The (112) surface of Mg2ZrNi (P4mm) was studied in an ML model of the study of adsorption in HSE06+D4 (starting from r2SCAN's structures), where its ΔE_H* (HSE06+D4) equals -1.02 eV.
Within ML-RPBE, tetragonal MgTi₂Ni₃(110) surface (#123) is found to have a RPBE adsorption energy of C of 1.32 eV.
monoclinic Sc₂FeSi₂(101̄) surface (#12) was studied in an ML model of the study of adsorption in HSE06 (starting from r2SCAN's structures), where its HSE06 ΔE_ads(H) equals -0.70 eV.
Within ML-RPBE, cubic Mn₆ZnGaN₂(111) surface (#225) is found to have a RPBE adsorption energy of O of -0.89 eV.
Within an ML model of the study of adsorption in HSE06+D4 (starting from r2SCAN's structures), hexagonal LaYNi₄Ga₂(101̄2) surface (#187) is found to have a CO adsorption energy (HSE06+D4) of -2.40 eV.
Within ML-r²SCAN, the (201) surface of Ba2Pd2Pb (P4/mbm) is found to have a r2SCAN Ead(CO) of -1.17 eV.
Within ML-r²SCAN, the (001) surface of KRbHf2Zr6Zn6 (C2/m) is found to have a r2SCAN-calculated hydrogen adsorption energy ΔE_H of -0.20 eV.
orthorhombic Ba₇Ca₅(010) surface (#65) was studied in ML-r²SCAN, where its r2SCAN-calculated oxygen adsorption energy ΔE_O equals -2.91 eV.
The (110) surface of CdSiP2 (I-42d) was studied in an ML model of the study of adsorption in HSE06+D4 (starting from r2SCAN's structures), where its ΔE_S* (HSE06+D4) equals -0.41 eV.
Within ML-RPBE, the (11-20) surface of Mn4SnAs3 (P63/mmc) is found to have an energy of adsorption of CO (GGA-RPBE) of -0.94 eV.
Within ML-r²SCAN, tetragonal ZrCuCd₂(112) surface (#139) is found to have a r2SCAN-calculated oxygen adsorption energy ΔE_O of -2.02 eV.
Within ML-r²SCAN, the (100) surface of CaAu3 (Pmmn) is found to have a r2SCAN Ead(NH₃) of -0.88 eV.
orthorhombic ErRu₂Co₂B(001) surface (#35) was studied in ML-r²SCAN, where its r2SCAN Ead(CH₃) equals -0.07 eV.
Within ML-RPBE, the (311) surface of NbGe2 (Fddd) is found to have a RPBE adsorption energy of S of -1.34 eV.
Within ML-RPBE, the (100) surface of ThRh3As2 (C2/m) is found to have a RPBE adsorption energy of S of -1.78 eV.
Within ML-RPBE, tetragonal Mn₂NiIn₂(100) surface (#141) is found to have a RPBE adsorption energy of N of -0.42 eV.
Within an ML model of the study of adsorption in HSE06 (starting from r2SCAN's structures), the (100) surface of Cu3VI4 (P-43m) is found to have a HSE06 ΔE_ads(Cl) of -0.24 eV.
Within ML-RPBE, tetragonal HfPd₉Zn₂(115) surface (#123) is found to have a RPBE adsorption energy of O of 0.16 eV.
orthorhombic Ca₄Zn₃Sb(001) surface (#25) was studied in an ML model of the study of adsorption in HSE06+D4 (starting from r2SCAN's structures), where its ΔE_H* (HSE06+D4) equals -0.53 eV.
cubic CaAl₃(111) surface (#221) was studied in an ML model of the study of adsorption in HSE06 (starting from r2SCAN's structures), where its HSE06 ΔE_ads(H) equals -0.40 eV.
trigonal Sr₂GdO₃(101̄2) surface (#164) was studied in ML-RPBE, where its energy of adsorption of OOH (GGA-RPBE) equals 1.86 eV.
Within ML-r²SCAN, the (201) surface of CaSb2O4 (P42/mbc) is found to have a r2SCAN Ead(NH₂) of 0.90 eV.
cubic CrPtSe(100) surface (#198) was studied in ML-r²SCAN, where its r2SCAN-calculated nitrogen adsorption energy ΔE_N equals 0.51 eV.
Within ML-BEEF-vdW, on RPBE's structures, trigonal In₃C₂(011̄1) surface (#164) is found to have a BEEF-vdW oxygen adsorption energy E_ads of 0.04 eV.